Estimates for ideal, clean interfaces

hexagonal Pm(0001)/WC-type MoP(0001)
functional: ML-predicted r2SCAN+rVV10
work per unit area to separate the interface into two free surfaces: 3.73 J m⁻²